Approximate values from a learned model for real and hypothetical materials (not calculations)

With ML-r²SCAN, we obtain for a GaLa gate electrode on a-Al2O3 (remark: a learned potential made the glass; this method failed a lab check) an EWF of 3.34 eV.
Calculations on a HfY gate electrode on a-SiO2 with ML-r²SCAN (remark: a learned potential made the glass; this method failed a lab check) yield an EWF of 3.21 eV.
With ML-r²SCAN, we obtain for a largely disordered LuZr gate electrode on a-HfO2, interfacial oxygen 4.5 nm⁻² (remark: a learned potential made the glass; this method failed a lab check) an EWF of 3.39 eV.
With ML-r²SCAN, we obtain for a Ti3Ni gate electrode on a-HfSiO4 (remark: a learned potential made the glass; this method failed a lab check) an EWF of 3.94 eV.
Calculations on an Au3Ir gate electrode on a-HfSiO4 with ML-r²SCAN (remark: a learned potential made the glass; this method failed a lab check) yield an EWF of 5.08 eV.
Calculations on a BaCu gate electrode on a-HfO2 with ML-r²SCAN (remark: a learned potential made the glass; this method failed a lab check) yield an EWF of 3.29 eV.
Calculations on largely disordered PtIr on amorphous ZrO2 with 2 O/nm² between them with ML-r²SCAN (remark: a learned potential made the glass; this method failed a lab check) yield an EWF of 5.37 eV.
Calculations on a BaSi gate electrode on a-ZrO2, interfacial oxygen 4.5 nm⁻² with ML-r²SCAN (remark: a learned potential made the glass; this method failed a lab check) yield an EWF of 3.55 eV.
Calculations on a crystalline W3Lu gate electrode on a-SiO2 with ML-r²SCAN (remark: a learned potential made the glass; this method failed a lab check) yield an EWF of 3.82 eV.
With ML-r²SCAN, we obtain for a crystalline W3Ti gate electrode on a-ZrO2, interfacial oxygen 7 nm⁻² (remark: a learned potential made the glass; this method failed a lab check) an EWF of 4.09 eV.
With ML-r²SCAN, we obtain for a crystalline PdSr gate electrode on a-ZrO2, interfacial oxygen 7 nm⁻² (remark: a learned potential made the glass; this method failed a lab check) an EWF of 3.96 eV.
With ML-r²SCAN, we obtain for Pb3Pt on amorphous HfO2 with 2 O/nm² between them (remark: a learned potential made the glass; this method failed a lab check) an EWF of 4.63 eV.
With ML-r²SCAN, we obtain for crystalline MoV on amorphous HfSiO4 (remark: a learned potential made the glass; this method failed a lab check) an EWF of 4.21 eV.
With ML-r²SCAN, we obtain for Nb3Al on amorphous HfO2 (remark: a learned potential made the glass; this method failed a lab check) an EWF of 3.70 eV.
With ML-r²SCAN, we obtain for a crystalline TaVN2 gate electrode on a-ZrO2 (remark: a learned potential made the glass; this method failed a lab check) an EWF of 3.65 eV.
Calculations on Mn3Ca on amorphous HfO2 with ML-r²SCAN (remark: a learned potential made the glass; this method failed a lab check) yield an EWF of 3.26 eV.
With ML-r²SCAN, we obtain for an AlLu gate electrode on a-Al2O3 (remark: a learned potential made the glass; this method failed a lab check) an EWF of 3.48 eV.
With ML-r²SCAN, we obtain for a largely disordered Zr3Zn gate electrode on a-HfSiO4, interfacial oxygen 4.5 nm⁻² (remark: a learned potential made the glass; this method failed a lab check) an EWF of 3.95 eV.
Calculations on a MoW gate electrode on a-HfO2, interfacial oxygen 2 nm⁻² with ML-r²SCAN (remark: a learned potential made the glass; this method failed a lab check) yield an EWF of 4.04 eV.
With ML-r²SCAN, we obtain for a VIr gate electrode on a-HfSiO4 (remark: a learned potential made the glass; this method failed a lab check) an EWF of 4.47 eV.
With ML-r²SCAN, we obtain for a crystalline Zr3HfN4 gate electrode on a-HfO2 (remark: a learned potential made the glass; this method failed a lab check) an EWF of 3.39 eV.
Calculations on LaSi on amorphous HfO2 with ML-r²SCAN (remark: a learned potential made the glass; this method failed a lab check) yield an EWF of 3.32 eV.
With ML-r²SCAN, we obtain for a PbIr gate electrode on a-HfSiO4 (remark: a learned potential made the glass; this method failed a lab check) an EWF of 4.28 eV.
Calculations on crystalline MoVN2 on amorphous HfO2 with ML-r²SCAN (remark: a learned potential made the glass; this method failed a lab check) yield an EWF of 3.99 eV.
With ML-r²SCAN, we obtain for an Au3Pd gate electrode on a-HfSiO4 (remark: a learned potential made the glass; this method failed a lab check) an EWF of 5.21 eV.
With ML-r²SCAN, we obtain for a Re3Ru gate electrode on a-ZrO2 (remark: a learned potential made the glass; this method failed a lab check) an EWF of 4.32 eV.
Calculations on an Y3Ru gate electrode on a-ZrO2 with ML-r²SCAN (remark: a learned potential made the glass; this method failed a lab check) yield an EWF of 3.56 eV.
With ML-r²SCAN, we obtain for a largely disordered Zr3Ca gate electrode on a-ZrO2, interfacial oxygen 4.5 nm⁻² (remark: a learned potential made the glass; this method failed a lab check) an EWF of 3.48 eV.
With ML-r²SCAN, we obtain for a MgPd gate electrode on a-HfO2 (remark: a learned potential made the glass; this method failed a lab check) an EWF of 3.66 eV.
With ML-r²SCAN, we obtain for a crystalline NbTaC2 gate electrode on a-HfO2 (remark: a learned potential made the glass; this method failed a lab check) an EWF of 4.00 eV.
With ML-r²SCAN, we obtain for a Ni3W gate electrode on a-HfO2, interfacial oxygen 2 nm⁻² (remark: a learned potential made the glass; this method failed a lab check) an EWF of 4.49 eV.
With ML-r²SCAN, we obtain for a crystalline Hf3ZrN4 gate electrode on a-HfSiO4, interfacial oxygen 4.5 nm⁻² (remark: a learned potential made the glass; this method failed a lab check) an EWF of 4.19 eV.